Surrogate-model predictions

At the ML-predicted r2SCAN level, Lu interstitial with charge +3 in MgO (rock-salt) shows a diffusion barrier of 3.57 eV.
At the ML-estimated HSE06 level, the Ag_Al-Si_Al pair in wurtzite AlN [P63mc] (remark: shallow levels aren't counted) shows a +1/0 level relative to the VBM of 0.72 eV.
According to estimated HSE06, P on Hf's site next to Zn on Hf's site in HfZrO4 [Pc] (an ordered alloy) (remark: shallow levels aren't counted) has a charge transition level (-1/-3) below the conduction band minimum of 1.02 eV.
According to estimated HSE06, a single B atom replacing Sn directly beside the O monovacancy in rutile SnO2 has a binding energy (positive if they attract) (B_Sn(-1) + v_O(+2) → B_Sn–v_O(+1)) of 2.2 eV.
According to ML-predicted HSE06, the nearest-neighbour configuration of As at a site normally held by Ga and the V_Ga defect in wurtzite GaN has a binding energy (positive if they attract) (As_Ga(+2) + v_Ga(-3) → As_Ga–v_Ga(-1)) of 3.08 eV.
At the ML-estimated HSE06 level, the Cl_N-O_N pair in Si2N2O [Cmc21] (remark: shallow levels aren't counted) shows a E(-1/-3) − E_VBM of 6.15 eV.
At the ML-predicted HSE06 level, a complex of Na at a Hf site and an O atom at an interstitial site in monoclinic HfO2 shows a pair binding energy at total charge +1 of 1.95 eV.
According to ML-predicted HSE06, substitutional Cd on the Si site directly beside As substituting for Si in low quartz (SiO2) (remark: shallow levels aren't counted) has a transition level above valence band (-1/-3) of 6.23 eV.
According to estimated HSE06, Zr on Al's site next to interstitial Li in cubic AlAs has a stabilization energy of the pair in Zr_Al(-1) + Li_i(+1) → Zr_Al–Li_i(0) of 0.71 eV.
At the estimated r2SCAN level, P(O) diffusing via V(O) with charge +1 in bixbyite Y2O3 shows a rate-limiting migration barrier of 1.78 eV.
According to ML-HSE06, Al-site Ta with an adjacent Al vacancy carrying total charge -1 in Al2O3 [R-3c] (corundum) has a kinetic barrier to long-range diffusion of 2.72 eV.
At the estimated HSE06 level, the Se_Si-Fe_i complex in diamond cubic Si shows a Fermi-level-dependent binding energy at the conduction band's bottom of 0.57 eV.
At the estimated HSE06 level, the nearest-neighbour configuration of Zr at a site normally held by La and I substituting for O in hexagonal La2O3 (remark: shallow levels aren't counted) shows a transition level above valence band (+2/0) of 4.46 eV.
At the ML-predicted HSE06 level, the N_C substitutional defect with the Cl_C substitutional defect as its nearest neighbour in 4H-SiC (remark: shallow levels aren't counted) shows a transition level for +1/0 relative to the VBM of 2.3 eV.
At the ML-predicted HSE06 level, Nb substituting for Ga as a nearest neighbour of As at a site normally held by Sb in zinc-blende GaSb [F-43m] shows a binding energy (positive if they attract) (As_Sb(0) + Nb_Ga(0) → As_Sb–Nb_Ga(0)) of 0.14 eV.
According to ML-HSE06, Ge on the Al site paired with Mg in place of one Al atom in rhombohedral LaAlO3 [R-3c] has a binding energy (attraction positive) for Ge_Al(+1) + Mg_Al(+1) → Ge_Al–Mg_Al(+2) of 0.02 eV.
According to ML-r2SCAN, interstitial vanadium diffusion in bulk 2H-WS2 [P6_3/mmc] (charge state 0) has a migration barrier of 1.4 eV.
According to ML-predicted HSE06, vacancy-mediated F diffusion in Sc2O3 [Ia-3] (bixbyite, on O's site, paired with a vacancy of O, charge +1) has a hopping barrier for long-range diffusion of 2.41 eV.
At the ML-estimated HSE06 level, Sn occupying one Si site next to substitutional Re on the Si site in beta-Si3N4 shows a complex binding energy, Re_Si(-1) + Sn_Si(-2) → Re_Si–Sn_Si(-3) of -0.29 eV.
At the estimated HSE06 level, the nearest-neighbour pair of Cl at an interstitial site and one Ta atom in place of a host Zr atom in monoclinic ZrO2 shows a binding energy (Fermi level at the conduction band's bottom) of 0.35 eV.
At the ML-predicted HSE06 level, the Cd-on-Ga substitution adjacent to the In monovacancy in crystalline InGaZnO4, with Ga and Zn ordered in rows shows a binding energy (positive if they attract) (Cd_Ga(-1) + v_In(-3) → Cd_Ga–v_In(-4)) of -0.91 eV.
At the ML-estimated HSE06 level, S at a site normally held by O paired with the P_O substitutional defect at nearest-neighbour distance in wurtzite ZnO (remark: shallow levels aren't counted) shows a (0/-1) level measured from the valence band maximum of 1.74 eV.
At the surrogate HSE06 level, a complex of the Ta-on-Si substitution and substitutional Ta on the Si site at nearest-neighbour separation in hafnon, HfSiO4 (remark: shallow levels aren't counted) shows a +2/+1 thermodynamic level (from VBM) of 4.86 eV.
According to ML-estimated HSE06, the nearest-neighbour pair of Sn substituting for C and the Mn interstitial in diamond (C) has an energy released by the reaction Sn_C(0) + Mn_i(-1) → Sn_C–Mn_i(-1) of 1.03 eV.
At the estimated HSE06 level, Ti on W's site next to interstitial H in 2H-WSe2 shows a reaction energy gain for Ti_W(-2) + H_i(+1) → Ti_W–H_i(-1) of 1.05 eV.
According to ML-estimated HSE06, substitutional O on the Ga sublattice next to the Ga vacancy in monoclinic Ga2O3 (remark: shallow levels aren't counted) has a -1/-2 ionization level above the VBM of 2.15 eV.
According to surrogate HSE06, In at a Ge site beside an Al_Ge substitution in germanium has a binding energy at E_F = mid-gap of -0.64 eV.
At the ML-HSE06 level, B_i in the +1 charge state in In2O3 (bixbyite) shows a diffusion barrier of 1.66 eV.
At the ML-r2SCAN level, W_Ga bound to a nearest-neighbour Ga vacancy in the 0 charge state in GaAs (zinc-blende) shows a migration enthalpy of 2.2 eV.